These calculated values have been blurred a little, so none is exact.

For the association energy (E_F = E_v + E_g/2, > 0 is attractive) for the C_N–V_N pair in c-BN (remark: C_N–v_N can rearrange into a lower defect; v_N can rearrange into a lower defect), the approximate DFT-HSE06 value is 1.16 eV.
This section concerns the Be_Al–V_Al pair in AlN (remark: Be_Al–v_Al can rearrange into a lower defect; v_Al can rearrange into a lower defect), whose association energy (Be_Al′ + V_Al′′ ⇌ (Be_Al-V_Al)′′′, > 0 is attractive) in approximate DFT-HSE06 is -0.4 eV.
For the association energy (C_Ga• + F_N• ⇌ (C_Ga-F_N)••, > 0 is attractive) for the C_Ga–F_N pair in GaN, the approximate DFT-HSE06 value is 1.74 eV.
According to approximate DFT-HSE06, the association energy (Fermi level at the host's own trapped hole's level, > 0 is attractive) for a vacancy of O next to interstitial H in α-quartz GeO2 (P3121) (remark: v_O–H_i(+3) may not be converged) equals about -0.9 eV.
The association energy (B_Si× + C_Si× ⇌ (B_Si-C_Si)×, > 0 is attractive) obtained with approximate DFT-HSE06 for the B_Si–C_Si pair in 4H-SiC is about 0.3 eV.
The value we adopt for the approximate DFT-HSE06 association energy (n-type limit, E_F = E_c, > 0 is attractive) of the Si_Y–H_i pair in cubic Y2O3 (No. 206) (remark: Si_Y–H_i(-2) has rearranged away from the named sites; some electrons of Si_Y(-2) may be the host's own) is -0.18 eV.
For the Al_Y–N_O pair in cubic Y2O3 (No. 206), we find the approximate DFT-r2SCAN association energy (Al_Y× + N_O′ ⇌ (Al_Y-N_O)′, > 0 is attractive) to be -0.21 eV.
In approximate PBE0, the association energy (Mg_Si′ + Si_N• ⇌ (Mg_Si-Si_N)×, > 0 is attractive) associated with Mg on Si's site next to Si on N's site in beta-Si3N4 (P63/m) is about 2.98 eV.
Estimated association energy (Fermi level at the host's own trapped hole's level, > 0 is attractive) for the Al_Hf–Y_Hf pair in monoclinic HfO2 (No. 14) (remark: the host may rearrange around Al_Hf–Y_Hf(0); the host may rearrange around Al_Hf(+1); the host may rearrange around Y_Hf(+1)) (approximate DFT-HSE06): 1.18 eV.
For the P_Si–H_i pair in 4H-SiC (No. 186), the approximate DFT-HSE06 association energy (P_Si• + H_i′ ⇌ (P_Si-H_i)×, > 0 is attractive) is about 0.6 eV.
[approximate PBE0] The association energy (C_O•••• + F_O• ⇌ (C_O-F_O)•••••, > 0 is attractive) for C on O's site next to F on O's site in beta-Ga2O3 (C2/m) (remark: C_O–F_O(+5) may not be converged) is -0.7 eV.
In this work, the association energy (Bi_Si• + Ni_i× ⇌ (Bi_Si-Ni_i)•, > 0 is attractive) for Bi on Si's site next to interstitial Ni in diamond cubic Si (Fd-3m) at the approximate DFT-HSE06 level is -0.4 eV.
